Output of a DFT surrogate for possibly hypothetical materials:

| Compound | Symmetry | System | Theory | Remark | Result |
|---|---|---|---|---|---|
| C2 BaTi2O5(10-1)/F-43m AlAs(110) | - | - | ML-r²SCAN+rVV10 with HSE06 band edges | - | valence band offset (BaTi2O5 relative to AlAs) -2.72 eV |
| Dy-Al compound Dy3Al | P6_3/mmc | (10-13) slab | ML-r2SCAN | - | hydrogen adsorption energy calculated with the r²SCAN functional -1.17 eV |
| Pnma GeS(001)/I-42d ZnSnP2(101) | - | - | ML-r²SCAN+rVV10 with HSE06 band edges | - | valence band offset (GeS relative to ZnSnP2) 0.02 eV |
| barium nickel platinum oxide BaNi2PtO5 | P4/mbm | yttrium-for-oxygen substitution | ML-HSE06 | further charges may be stable | (0/+) level relative to the valence band maximum 1.35 eV |
| Li3TeF | Pm-3m | (110) slab, from the bulk band edges | ML-HSE06 | - | IP 4.44 eV |
| amorphous Si51Zn37Y12 oxide | - | - | ML-r2SCAN | a learned potential made the glass | ε(0) 8.3 |
| monolayer PtTe2 on PtTe | - | - | ML-r²SCAN+rVV10 | - | rigid work of separation 0.45 J/m^2 |
| Sr-Mg-In-Cu compound Sr3MgIn4Cu24 | R3 | - | ML-r²SCAN, quasi-harmonic to first order | - | mean linear thermal expansion coefficient at 300 K from r2SCAN 17.3 ×10⁻⁶ K⁻¹ |